Formula; Space group; System; Theory; Result
monoclinic Na7O2(PO4); Cc, #9; temp. 300 K; ML-r2SCAN; isotopically pure lattice thermal conductivity 1.43 W/mK
orthorhombic CsRb4Fe2CuSe6; Fmm2, #42; temp. 300 K; ML-r2SCAN; isotopically pure lattice thermal conductivity 0.46 W/mK
monoclinic HgCrAl4Se8; C2, #5; temp. 300 K; ML-r2SCAN; isotopically pure lattice thermal conductivity 1.42 W/mK
tetragonal CsNaLi4AsPS8; I-42m, #121; temp. 300 K; ML-r2SCAN; isotopically pure lattice thermal conductivity 0.81 W/mK
orthorhombic Sc2Mn3Si2Se10; Imm2, #44; temp. 300 K; ML-r²SCAN+rVV10; isotopically pure lattice thermal conductivity 1.52 W/mK
monoclinic Al6Hg2Te6Se6S; P2/c, #13; temp. 300 K; ML-r²SCAN+rVV10; isotopically pure lattice thermal conductivity 1.05 W/mK
monoclinic Cs8CrSb3Se4; C2/m, #12; -; ML-r²SCAN+rVV10; average lattice thermal conductivity κ_L at 300 K without isotope scattering (Boltzmann transport equation, r2SCAN) 0.36 W/mK
rhombohedral Ca3FeMnO6; R-3c, #167; temp. 300 K; ML-r²SCAN+U; isotopically pure lattice thermal conductivity 4.5 W/mK
triclinic NaLiS3; P1, #1; temperature: 300; ML-r2SCAN; average lattice thermal conductivity κ_L at 300 K without isotope scattering (Boltzmann transport equation, r2SCAN) 0.97 W/mK
orthorhombic Ga(SeH)Se; Imma, #74; temp. 300 K; ML-r2SCAN; isotopically pure lattice thermal conductivity 2.91 W/mK
monoclinic ScSm3S6; P2_1/m, #11; -; ML-r2SCAN; average lattice thermal conductivity κ_L at 300 K without isotope scattering (Boltzmann transport equation, r2SCAN) 2.63 W/mK
tetragonal CdBeSn2Sb4; I-4, #82; temp. 300 K; ML-r²SCAN+rVV10; isotopically pure lattice thermal conductivity 9.3 W/mK
orthorhombic BaCaSi; Pnma, #62; temp. 300 K; ML-r2SCAN; isotopically pure lattice thermal conductivity 1.94 W/mK
hexagonal Cs2MgTe2; P6_3, #173; temp. 300 K; ML-r²SCAN+rVV10; isotopically pure lattice thermal conductivity 0.48 W/mK
rhombohedral YRh(BSe3)2; R32, #155; -; ML-r2SCAN; average lattice thermal conductivity κ_L at 300 K without isotope scattering (Boltzmann transport equation, r2SCAN) 2.14 W/mK
In2SnSe4; P-42m; at 300 K; ML-r2SCAN; isotopically pure lattice thermal conductivity 1.03 W/mK